Task: estimate the ML-r2SCAN result for HfTiMo4 (space group F-43m, #216).
Answer: optical dielectric constant (real part, 633 nm) 0.5